Approximate values from a learned model for materials that may not exist.

At the ML-r2SCAN meta-GGA level, RbSmP4O12 (C2/c) (at 300 K) shows a wave-like tunneling share of κL in percent of 25.9.

At the ML-r2SCAN+rVV10 level, ordered Hg0.5Zn0.5S (Pmn21) (at 300 K) shows a wave-like tunneling share of κL in percent of 7.4.

According to ML-r2SCAN meta-GGA, SnIn2CaO6 (R3) (at 300 K) has a wave-like tunneling share of κL in percent of 2.6.

At the ML-r2SCAN+rVV10 level, Ba2Au2AlTe4 (C222) (at 300 K) shows a wave-like tunneling share of κL in percent of 28.0.

According to ML-r2SCAN meta-GGA, BiLaS3 (Fd-3m) (at 300 K) has a wave-like tunneling share of κL in percent of 17.3.

At the ML-r2SCAN+rVV10 level, ScAgBaS3 (Cmcm) (at 300 K) shows a wave-like tunneling share of κL in percent of 10.1.

At the ML-r2SCAN meta-GGA level, Zn9TaCa3K3O16 (P21) (at 300 K) shows a wave-like tunneling share of κL in percent of 28.8.

According to ML-r2SCAN meta-GGA, GaAl11O17 (P63/mmc) (at 300 K) has a wave-like tunneling share of κL in percent of 14.4.